Estimated by a model fitted to DFT

## film of cubic TiNiSn(110) on rock-salt LiF(100)
ML-predicted r2SCAN+rVV10 results
work of separation: 0.52 J/m²